Estimated by a model fitted to DFT

- tetragonal PbClF(001)/cubic CuI(110) interface: ML-predicted r2SCAN+rVV10 ideal work of separation (W_sep) 0.28 J/m^2
- cubic NaBr(100)/trigonal La₂O₂S(0001) interface: ML-predicted r2SCAN+rVV10 ideal work of separation (W_sep) 0.32 J/m^2
- orthorhombic MgSiN₂(010)/monoclinic HfZrO₄(001) [ferroelectric hafnia (100)] interface: ML-predicted r2SCAN+rVV10 ideal work of separation (W_sep) 3.09 J/m^2
- I4/mmm SrGa4(112) on Fd-3m LaMg2(100): ML-predicted r2SCAN+rVV10 ideal work of separation (W_sep) 1.88 J/m^2
- Fm-3m Al(100) on P42/ncm AuI(001): ML-predicted r2SCAN+rVV10 (remark: this method failed a lab check: work of separation) ideal work of separation (W_sep) 0.3 J/m^2
- Fm-3m YN(100) on P-4m2 Si3Ge(110) [diamond structure (100)]: ML-predicted r2SCAN+rVV10 ideal work of separation (W_sep) 1.6 J/m^2
- tetragonal Rb₂HgO₂(001)/antifluorite K₂Te(111) interface: ML-predicted r2SCAN+rVV10 ideal work of separation (W_sep) 0.29 J/m^2
- P21/c Pd7Se2(10-1) on Pm-3m YZn(100): ML-predicted r2SCAN+rVV10 ideal work of separation (W_sep) 3.99 J/m^2
- Sr(111)/Ti-ended Ti₃SiC₂(0001) interface: ML-predicted r2SCAN+rVV10 (remark: this method has passed no lab check, and failed one on pairs that react) separation work 1.79 J/m^2
- cubic BaZrO₃(110)/cubic BaSnO₃(110) interface: ML-predicted r2SCAN+rVV10 ideal work of separation (W_sep) 3.34 J/m^2
- cubic LaRh₂(100)/tetragonal ZnGa₂Se₄(100) interface: ML-predicted r2SCAN+rVV10 (remark: this method failed a lab check: work of separation) ideal work of separation (W_sep) 2 J/m^2
- rhombohedral RbTbS₂(101̄4)/rhombohedral RbTmO₂(101̄4) interface: ML-predicted r2SCAN+rVV10 ideal work of separation (W_sep) 0.68 J/m^2
- fcc Ni(111)/hexagonal Hf(101̄1) interface: ML-predicted r2SCAN+rVV10 ideal work of separation (W_sep) 4.7 J/m^2
- Fm-3m LaS(100) on I-42d MgSiAs2(110): ML-predicted r2SCAN+rVV10 (remark: this method failed a lab check: work of separation) ideal work of separation (W_sep) 1.31 J/m^2
- cubic CoSi(110)/orthorhombic AlTaO₄(010) interface: ML-predicted r2SCAN+rVV10 (remark: this method failed a lab check: work of separation) ideal work of separation (W_sep) 1.07 J/m^2
- tetragonal ZrO₂(100)/cubic BaTe(100) interface: ML-predicted r2SCAN+rVV10 ideal work of separation (W_sep) 0.52 J/m^2
- pyrochlore Bi₂Ir₂O₇(100)/rutile IrO₂(110) interface: ML-predicted r2SCAN+rVV10 ideal work of separation (W_sep) 1.83 J/m^2
- fluorite-type NiSi₂(111)/cementite-type Cr₃C(010) interface: ML-predicted r2SCAN+rVV10 ideal work of separation (W_sep) 4.89 J/m^2
- half-Heusler HoAuSn(110)/tetragonal InGaAs₂(112) [zincblende (110)] interface: ML-predicted r2SCAN+rVV10 ideal work of separation (W_sep) 1.46 J/m^2
- orthorhombic TiSi(210)/tetragonal Zr₃GeO₈(001) interface: ML-predicted r2SCAN+rVV10 (remark: this method failed a lab check: work of separation) ideal work of separation (W_sep) 1.9 J/m^2
- orthorhombic Fe₃C(010)/tetragonal YPO₄(110) interface: ML-predicted r2SCAN+rVV10 (remark: this method failed a lab check: work of separation) ideal work of separation (W_sep) 0.91 J/m^2
- γ′-Cu₃Al(100)/cubic AuZn(110) interface: ML-predicted r2SCAN+rVV10 ideal work of separation (W_sep) 2.75 J/m^2
- B2 TiRe(110)/orthorhombic TlF(100) interface: ML-predicted r2SCAN+rVV10 (remark: this method failed a lab check: work of separation) ideal work of separation (W_sep) 0.91 J/m^2
- orthorhombic CsCuO(010)/antifluorite K₂Te(111) interface: ML-predicted r2SCAN+rVV10 ideal work of separation (W_sep) 0.39 J/m^2
- fcc Pt(100)/cubic CsAu(110) interface: ML-predicted r2SCAN+rVV10 (remark: this method failed a lab check: work of separation) ideal work of separation (W_sep) 1.67 J/m^2
- tetragonal TaTe₄(100)/monoclinic NbAs₂(001) interface: ML-predicted r2SCAN+rVV10 ideal work of separation (W_sep) 1.25 J/m^2
- hexagonal Hf₅Ge₃(101̄1)/bcc Nb(110) interface: ML-predicted r2SCAN+rVV10 ideal work of separation (W_sep) 3.65 J/m^2
- Fm-3m Al(111) on P-3m1 CaMg2As2(10-11): ML-predicted r2SCAN+rVV10 (remark: this method failed a lab check: work of separation) ideal work of separation (W_sep) 0.71 J/m^2
- Pm-3m ErMg(111) on P-3m1 Li2CeP2(0001): ML-predicted r2SCAN+rVV10 (remark: this method failed a lab check: work of separation) ideal work of separation (W_sep) 1.44 J/m^2
- TaN(101̄1) (P6̄m2)/rhombohedral CuRhO₂(011̄2) interface: ML-predicted r2SCAN+rVV10 (remark: this method failed a lab check: work of separation) ideal work of separation (W_sep) 3.71 J/m^2
- Pm-3m ThTe(100) on I41/amd YSi2(103): ML-predicted r2SCAN+rVV10 ideal work of separation (W_sep) 3.06 J/m^2
- monoclinic Nb₂Se(001)/monoclinic HgCdO₂(111̄) interface: ML-predicted r2SCAN+rVV10 (remark: this method failed a lab check: work of separation) ideal work of separation (W_sep) 1.19 J/m^2